Rough figures, taken from calculations and perturbed at random

{"formula": "InGaZnO4", "sg": "P2/m", "case": "N on O's site next to a vacancy of Ga, an ordered alloy", "xc": "approximate HSE06 hybrid DFT", "remark": "the host may rearrange around N_O–v_Ga(0)", "(0/3−) CTL above the VBM [eV]": 2.64}
{"formula": "C", "sg": "Fd-3m", "case": "S on C's site next to S on C's site", "xc": "approximate HSE06 hybrid DFT", "(1−/2−) CTL above the VBM [eV]": 4.28}
{"formula": "alpha-quartz SiO2", "sg": "P3221", "case": "Sn on Si's site next to interstitial Li", "xc": "approximate HSE06 hybrid DFT", "(1+/0) CTL above the VBM [eV]": 4.1}
{"formula": "hafnon (HfSiO4)", "case": "B_Si-N_O complex", "xc": "approximate HSE06 hybrid DFT", "remark": "B_Si–N_O(+4) has rearranged away from the named sites", "(4+/3+) CTL above the VBM [eV]": 1.05}
{"formula": "zinc-blende SiC", "case": "Al_Si", "xc": "approximate HSE06 hybrid DFT", "remark": "Al_Si(0) may not be converged", "acceptor ionization energy (0/1−) [eV]": 0.03}
{"formula": "rutile SnO2", "case": "Ta_Sn-V_Sn complex", "xc": "approximate HSE06 hybrid DFT", "remark": "Ta_Sn–v_Sn(+1) can rearrange into a lower defect; the host may rearrange around Ta_Sn–v_Sn(+1); the host may rearrange around Ta_Sn–v_Sn(0); Ta_Sn–v_Sn can rearrange into a lower defect", "(1+/0) CTL above the VBM [eV]": 1.33}
{"formula": "sinoite (Si2N2O)", "case": "Al_Si-V_N complex", "xc": "approximate HSE06 hybrid DFT", "remark": "Al_Si–v_N can rearrange into a lower defect", "acceptor ionization energy (0/1−) [eV]": 3.99}
{"formula": "diamond cubic Si", "case": "Au_Si-F_i complex", "xc": "approximate HSE06 hybrid DFT", "(2+/1+) CTL above the VBM [eV]": 0.1}
{"formula": "m-ZrO2", "case": "C_O-F_O complex", "xc": "approximate HSE06 hybrid DFT", "(5+/1−) CTL above the VBM [eV]": 2.85}
{"formula": "tetragonal SrTiO3", "sg": "I4/mcm", "case": "Al on Ti's site next to Mg on Ti's site", "xc": "approximate HSE06 hybrid DFT", "remark": "sensitive to the host's soft mode; the perfect host can distort, which the reference lacks; the host may rearrange around Al_Ti–Mg_Ti(0)", "acceptor ionization energy (0/1−) [eV]": 0.43}
{"formula": "zinc-blende GaP", "case": "Mg_Ga-V_P complex", "xc": "approximate HSE06 hybrid DFT", "acceptor ionization energy (0/1−) [eV]": 1.03}
{"formula": "h-BN", "sg": "P63/mmc", "case": "N on B's site next to interstitial H", "xc": "approximate HSE06 hybrid DFT", "(1+/0) CTL above the VBM [eV]": 2.84}
{"formula": "cubic Y2O3", "sg": "Ia-3", "case": "Al on Y's site next to Hf on Y's site", "xc": "approximate HSE06 hybrid DFT", "(2+/1+) CTL above the VBM [eV]": 0.3}
{"formula": "θ-Al2O3", "sg": "C2/m", "case": "F on O's site next to F on O's site", "xc": "approximate HSE06 hybrid DFT", "(1−/2−) CTL above the VBM [eV]": 6.21}
{"formula": "2H-WSe2", "sg": "P6_3/mmc", "case": "V_W", "xc": "approximate HSE06 hybrid DFT", "(2−/3−) CTL above the VBM [eV]": 2.01}
{"formula": "HfO2", "sg": "Pca2_1", "case": "Al_Hf-Y_Hf complex", "xc": "approximate HSE06 hybrid DFT", "remark": "the host may rearrange around Al_Hf–Y_Hf(+1)", "(1+/0) CTL above the VBM [eV]": 0.76}